Neural-network predictions for real and hypothetical materials (not calculations)

| Formula | Space group | System | Functional | Remark | (1+/0) level relative to the valence band maximum [eV] |
|---|---|---|---|---|---|
| C7H14BiNO2S2 | P2_1, monoclinic | N-site Mg | ML-DD-RSH-CAM | further charges may be stable | 2.39 |